Machine-learning estimates, not calculations

ML-predicted r2SCAN+rVV10 gives the LiGa(111)/ytterbium(111) interface a separation work of 1.25 J/m². ML-predicted r2SCAN+rVV10 gives the tetragonal molybdenum dioxide (100)/yttrium tantalate (001) interface (remark: this method failed a lab check: work of separation) a separation work of 1.58 J/m². ML-predicted r2SCAN+rVV10 predicts that the rhenium(0001)/IrGe4(10-10) interface has a separation work of 3.44 J/m². ML-predicted r2SCAN+rVV10 predicts that the vanadium carbide (110)–potassium(110) interface (remark: this method has passed no lab check, and failed one on pairs that react) has an ideal work of separation (W_sep) of 1.33 J/m². ML-predicted r2SCAN+rVV10 predicts that the monoclinic bismuth vanadate (010)/calcium peroxide (001) interface has a separation work of 0.55 J/m². ML-predicted r2SCAN+rVV10 gives the iron(100)/KInTe2(100) interface (remark: this method failed a lab check: work of separation) a separation work of 1.51 J/m². ML-predicted r2SCAN+rVV10 predicts that the discandium carbide (01-11)/magnesium(0001) interface has a separation work of 1.52 J/m². ML-predicted r2SCAN+rVV10 gives the magnesium iodide (0001)/barium hexafluorosilicate (10-10) interface a separation work of 0.15 J/m². ML-predicted r2SCAN+rVV10 predicts that the hafnium(10-11)/indium(101) interface has a separation work of 2.82 J/m². ML-predicted r2SCAN+rVV10 predicts that the copper(100)/sodium magnesium fluoride (010) interface (remark: this method failed a lab check: work of separation) has a separation work of 0.49 J/m². ML-predicted r2SCAN+rVV10 gives P4/nmm SrHCl(001) on R-3m AgScO2(01-12) a separation work of 0.4 J/m². ML-predicted r2SCAN+rVV10 gives Fm-3m ThN(110) on Pm-3m TbHg(111) a separation work of 2.52 J/m².